Surrogate-model predictions

ML-HSE06 predicts that a single La atom replacing Ge and N at a site normally held by O on neighbouring sites in quartz-type GeO2 has a binding energy associated with La_Ge(+1) + N_O(+2) → La_Ge–N_O(+3) of 2.21 eV.

ML-predicted HSE06 predicts that the Nb_Ga-Ta_Ga complex in wurtzite GaN [P63mc] (remark: shallow levels aren't counted) has a thermodynamic +2/+1 level above the valence band of 2.35 eV.

ML-HSE06 gives the first-neighbour pair formed by a vacancy left by a missing P atom and interstitial O in ZB InP (remark: shallow levels aren't counted) an energy of the +1/-1 transition above the valence band top of 1.17 eV.

estimated HSE06 gives gallium replacing a zirconium atom next to tungsten substituting for zirconium in monoclinic ZrO2 a pair binding energy (Ga_Zr(-1) + W_Zr(0) → Ga_Zr–W_Zr(-1)) of 0.15 eV.

ML-HSE06 gives the F_O-Sn_Al complex in α-Al2O3 a binding energy of the complex formed via F_O(+1) + Sn_Al(-1) → F_O–Sn_Al(0) of 1.39 eV.

ML-HSE06 gives the first-neighbour pair formed by P at a site normally held by F and one O atom in an interstitial position in fluorite CaF2 (remark: shallow levels aren't counted) a ε(+3/+2) − E_V of 2.76 eV.

ML-predicted HSE06 predicts that In on La's site next to interstitial Na in hexagonal La2O3 has a reaction energy gain for In_La(0) + Na_i(+1) → In_La–Na_i(+1) of 0.38 eV.

ML-estimated HSE06 predicts that a Na interstitial beside substitutional Ag on the Si sublattice in diamond cubic Si [Fd-3m] (remark: shallow levels aren't counted) has a ε(-1/-2) − E_V of 1.14 eV.

ML-HSE06 gives a complex of a vacant silicon site and interstitial hydrogen in alpha-quartz SiO2 [P3221] a complex binding energy for total charge 0 of 3.61 eV.

estimated HSE06 predicts that Re on W's site next to Zn on W's site in 2H-WSe2 [P63/mmc] (remark: shallow levels aren't counted) has a ε(-2/-3) referenced to the valence band edge of 1.09 eV.

surrogate HSE06 gives Ca on the Si site beside substitutional C on the N sublattice in Si2N2O [Cmc21] (remark: shallow levels aren't counted) a transition level above valence band (+2/+1) of 0.84 eV.

ML-predicted HSE06 gives the Au_Ge-H_i complex in SiGe, ordered as zinc blende (the real alloy is random) (remark: shallow levels aren't counted) a transition level above valence band (-1/-2) of 0.84 eV.

ML-HSE06 gives a complex of fluorine at an oxygen site and a chromium atom at an interstitial site in m-HfO2 (remark: shallow levels aren't counted) a CBM-referenced depth of ε(+4/+3) of 3.75 eV.

ML-estimated r2SCAN predicts that As on interstitial sites [+1] in ZnS (zinc-blende) has a migration barrier of 0.82 eV.

surrogate r2SCAN gives the N_O–V_O complex, q = 0 in BeO (wurtzite) a long-range migration barrier of 3.87 eV.

estimated HSE06 predicts that a defect pair of a substitutional arsenic impurity at the silicon site and a vanadium interstitial defect in 4H-carborundum [P6_3mc] has a binding energy of the complex for As_Si[+] + vanadium_i[2+] ⇌ (As_Si–vanadium_i)[3+] (positive = bound) of -0.91 eV.

surrogate r2SCAN gives the +1 state of P-site I with an adjacent P vacancy in GaP [F-43m] (zinc-blende) a migration barrier of 3.06 eV.

estimated HSE06 predicts that Sn on the Si sublattice immediately neighbouring Be substituting for Si in β-Si3N4 [P63/m] has a charge-conserving binding energy for Be_Si(-2) + Sn_Si(0) → Be_Si–Sn_Si(-2) of 0.13 eV.

estimated HSE06 predicts that P occupying one B site and the F_N substitutional defect side by side in bulk hexagonal BN (remark: shallow levels aren't counted) has a +2/+1 charge-state transition energy above the VBM of 1.82 eV.

ML-HSE06 predicts that the Zr interstitial in the +4 charge state in ZnSe (zinc-blende) has a migration barrier of 1.77 eV.

ML-HSE06 gives the Cl_O-Zn_i complex in wurtzite ZnO [P63mc] a neutral binding energy of -0.62 eV.

surrogate HSE06 predicts that As at an O site next to Ge at a Mg site in MgO [Fm-3m] (remark: shallow levels aren't counted) has a +2/+1 charge-state transition energy above the VBM of 1.72 eV.

ML-estimated HSE06 gives K on Ga's site next to Si on Ga's site in zinc-blende GaAs a Fermi-level-dependent binding energy at the conduction band's bottom of 0.76 eV.

estimated HSE06 gives In substituting for Zn next to P substituting for Zn in ZnTe [F-43m] a binding energy with the Fermi level at mid-gap of 0.33 eV.

surrogate HSE06 predicts that the nearest-neighbour configuration of Si occupying one Ce site and substitutional Cl on the O site in ceria (CeO2) (remark: shallow levels aren't counted) has a thermodynamic +3/+1 level above the valence band of 0.73 eV.

ML-HSE06 predicts that Mo on Ga's site next to Ni on Ga's site in monoclinic Ga2O3 has a charge-conserving binding energy for Mo_Ga(+2) + Ni_Ga(-1) → Mo_Ga–Ni_Ga(+1) of 0.82 eV.

ML-predicted HSE06 gives silicon replacing a gallium atom beside molybdenum on the gallium site in zinc-blende GaSb [F-43m] a complex binding energy with E_F at the conduction band's bottom of 0.28 eV.

estimated HSE06 predicts that a Cu_i interstitial paired with an extra, interstitial iron atom in bixbyite Y2O3 has a binding energy for all-neutral constituents of 0.44 eV.

ML-predicted r2SCAN gives substitutional Si on the Co sublattice diffusing with a Co vacancy in Co [P63/mmc] (hcp) a migration barrier of 0.81 eV.

ML-predicted HSE06 gives the Ga_In-Na_i pair in c-In2O3 a complex binding energy with E_F at mid-gap of 0.23 eV.

ML-predicted HSE06 predicts that one Nb atom in place of a host Al atom in the first coordination shell of As substituting for N in wurtzite AlN has an energy lowering upon pairing, As_N(0) + Nb_Al(+2) → As_N–Nb_Al(+2) of 0.57 eV.

ML-estimated HSE06 gives interstitial H next to interstitial Ni in C [Fd-3m] a pair binding energy at total charge -1 of 1.31 eV.